Machine-learning estimates, not calculations

In0.5Ga0.5As, with In and Ga in alternate (001) planes (the real alloy is mostly random), Ca on In's site next to interstitial In; ML-estimated HSE06; binding energy (positive if they attract) (Ca_In(-1) + In_i(+3) → Ca_In–In_i(+2)): 1.41 eV
m-HfO2, nearest-neighbor pair of iodine replacing an oxygen atom and aluminum substituting for hafnium; ML-predicted HSE06; complex binding energy for total charge +6: 3.58 eV
zinc-blende ZnSe, complex of an Al_Zn substitution and a titanium atom occupying a zinc site; surrogate HSE06; binding energy when E_F lies at the conduction band's bottom: 0.13 eV
zinc-blende GaP in F-43m, single Na atom replacing Ga next to F occupying one P site; ML-HSE06 (remark: shallow levels aren't counted); ε(0/-1) − E_V: 1.62 eV